Surrogate-model predictions

compound, method, remark, result
zirconium monosilicide (010) [Cmcm] with an YNi2(100) [Fd-3m] overlayer, ML-predicted r2SCAN+rVV10, -, interface separation energy 3.18 J m⁻²
cerium(001) on titanium monosilicide (210), ML-predicted r2SCAN+rVV10, "this method has passed no lab check, and failed one on pairs that react", work of interfacial separation per unit area 2.37 J m⁻²
titanium aluminum carbide 312 (0001) [P63/mmc] with a Co2AlSi2(11-20) [P-3m1] overlayer, ML-predicted r2SCAN+rVV10, -, interface separation energy 4.38 J m⁻²
titanium disilicide (021) [Cmcm] with a molybdenum disilicide (101) [I4/mmm] overlayer, ML-predicted r2SCAN+rVV10, -, interface separation energy 2.78 J m⁻²